ML estimates for known or invented materials.

* RbCe(SeO4)2 in P-3: ML-r2SCAN+U μ_0M_s 0.054 T
* Sr6YMo4IrO17 in Fm-3m: ML-DFT-r2SCAN μ_0M_s 0.005 T